crystal & symmetry & system & method & remark & result \\
\hline
NaMg4As3 & R-3m & As vacancy & ML-r2SCAN with HSE06 band edges & further charges may be stable & E(+/0) - E_VBM 1.53 eV \\
orthorhombic Y3Sc2Mg2 & Cmmm & (100) slab & ML-r²SCAN & - & work function φ 3.13 eV \\
ZnCoSn6Bi10O30 & R-3m & - & ML-r²SCAN & without LO-TO splitting & ω_max(Γ) 689 cm-1 \\
PtAl (100) deposited on YbSi2 (11-20) & - & - & ML-r2SCAN+rVV10 & this method failed a lab check & work of separation per unit area 2.07 J/m^2 \\